Estimates, from a fitted model

Columns: ML-estimated a-axis lattice constant [Å]; ML-estimated melting point [K]; ML-estimated Debye θ [K]
HoInP2 (Fm-3m, cubic): 5.33 1600 310
GeI2O4 (Fd-3m): 11.0 760 220
Ba2ZnS2Cl2 (I4/mmm, tetragonal): 4.69 1200 240
Tl(AgTe)2 (I4/mmm, tetragonal): 4.42 800 120
NbAg13Sn3Te16 (P-43n, cubic): 9.1 900 140
CuSbRu (F-43m, cubic): 4.87 1300 300
Ag2BaV4O12 (P4/nbm, tetragonal): 9.5 1100 290
Sc2CoO4 (Fd-3m, cubic): 8.8 2400 600